Surrogate-model predictions

Task: estimate the ML-HSE06 result for Ca on Hf's site next to Mn on Hf's site in HfO2 (Pca21).
Answer: charge-neutral pair binding energy 0.81 eV

Q: What does surrogate HSE06 give for the I_O-Li_i pair in beta-Ga2O3 (C2/m)?
A: The binding energy (positive if they attract) (Fermi level at the conduction band's bottom) is -0.24 eV.

Q: What does ML-HSE06 give for one S atom in place of a host O atom as a nearest neighbour of Ga substituting for Al in sapphire (Al2O3)?
A: The energy released by the reaction Ga_Al(0) + S_O(+2) → Ga_Al–S_O(+2) is 0.29 eV.